Surrogate-model predictions for possibly hypothetical materials:

Compound  Symmetry  Functional  Mean electron effective mass [m_e]
orthorhombic Ba2PtPuO6  Pbcn, orthorhombic  ML-r2SCAN  7.0
triclinic Nd2Be2Cr5InS14  P-1, triclinic  ML-r2SCAN  2.26
RbBaPS4  P21/m  ML-r2SCAN+rVV10  0.84
monoclinic Au3O2(CO3)2  P2_1/c, monoclinic  ML-r2SCAN  3.3
monoclinic ZnGe2S4  C2, monoclinic  ML-r2SCAN+rVV10  0.58
rhombohedral Ag3TeI  R3, rhombohedral  ML-r2SCAN+rVV10  0.184
tetragonal Rb2Pd4U6S17  P4/mnc, tetragonal  ML-r2SCAN  4.2
cubic RaCaHfZrO6  F-43m, cubic  ML-r2SCAN  0.58
rhombohedral Na2OsCl6  R-3, rhombohedral  ML-r2SCAN+rVV10  11.5
tetragonal Rb2ThI2Cl4  I4/mmm, tetragonal  ML-r2SCAN+rVV10  10.6
triclinic Ta2CO7  P-1, triclinic  ML-r2SCAN+rVV10  0.93
monoclinic SnZnF4  P2_1/c, monoclinic  ML-r2SCAN  0.83
foordite (SnNb2O6)  -  ML-r2SCAN  2.40
orthorhombic CsGaSi2Te5  Pca2_1, orthorhombic  ML-r2SCAN+rVV10  0.66
triclinic Se14H11PuO4  P-1, triclinic  ML-r2SCAN+rVV10  10.6
trigonal MgNi2Cl6  P-31m, trigonal  ML-r2SCAN+U  10.3
NpTiS6  Pm  ML-r2SCAN+rVV10  3.2
orthorhombic SrCaPb3O8  P2_12_12_1, orthorhombic  ML-r2SCAN  0.32
monoclinic CuPdCl4  Pc, monoclinic  ML-r2SCAN  7.3
Tl3P3Se4S8  P-1  ML-r2SCAN+rVV10  1.36
orthorhombic MnInMoO4  Imma, orthorhombic  ML-r2SCAN  0.38
monoclinic MgW2O7  P2_1, monoclinic  ML-r2SCAN  2.67
monoclinic Ba2Cu3VS6  C2/c, monoclinic  ML-r2SCAN+rVV10  4.3
monoclinic Cs2Sc2AlSe5  Cm, monoclinic  ML-r2SCAN+rVV10  1.18